Values estimated by a neural network (not calculations).

- (02-21) InCo2Ni surface (#166): ML-DFT (r2SCAN) WF 4.39 eV
- (10-14) ZrBaN2 surface (#166): ML-DFT (r2SCAN) ionization energy 2.52 eV
- Sn3Ag on amorphous ZrO2: ML-DFT (r2SCAN) (remark: a learned potential made the glass) unrelaxed W_ad 0.40 J m-2
- CoGe4 (#58): ML-DFT (r2SCAN) average linear thermal expansivity at T = 300 K 13.0 10⁻⁶/K
- ZnZr2AuN (P4/mmm): ML-DFT (r2SCAN) modulus of elasticity in shear 79 GPa
- Th2C2Sb (C2/c): ML-DFT (r2SCAN) modulus of elasticity in shear 44.8 GPa
- solid solution of sodium in silver at a temperature of 600 K: ML-DFT (r2SCAN) grain boundary segregation free energy -0.25 eV
- Fm-3m SrF2(111) on F-43m InSb(100): ML-r²SCAN+rVV10 (remark: this method failed a lab check) work of separation W_sep 0.34 J m-2
- LiAlGe(110)/BaHBr(001) interface: ML-r²SCAN+rVV10 with HSE06 band edges valence-band edge of LiAlGe above that of BaHBr 2.91 eV
- In2FeRe4Ni27Ir2 (P4/mmm): ML-DFT (r2SCAN) enthalpy of formation 0.00 eV atom⁻¹
- (NH4)2SnP4O13 (#2): ML-r²SCAN+rVV10 estimated energy gap 5.19 eV
- amorphous SiO2/HfO2 with an oxide layer of Sc: ML-DFT (r2SCAN) (remark: a learned potential made the glass; this method failed a lab check; the HfO2 is largely crystalline) shift in threshold voltage -0.118 V